Rough figures, taken from calculations and perturbed at random

[approximate HSE06] zinc-blende InP, substitutional Se on the P sublattice beside Se in place of one P atom: binding energy in the neutral charge state = 0.09 eV
[approximate HSE06] diamond cubic Si, nearest-neighbor pair of substitutional S on the Si sublattice and substitutional Ga on the Si sublattice: ε(+1/0) − E_V = 0.67 eV
[approximate HSE06] 4H-SiC, Cl occupying one C site as a nearest neighbour of Si on the C sublattice: +2/+1 thermodynamic level (from VBM) = 2.31 eV
[approximate HSE06] hexagonal La2O3 in P-3m1, 1NN complex of the La monovacancy with the Al_La substitutional defect (remark: the host may rearrange around Al_La–v_La(0); Al_La–v_La can rearrange into a lower defect; the host may rearrange around v_La(0)): binding energy of the neutral pair = 0.51 eV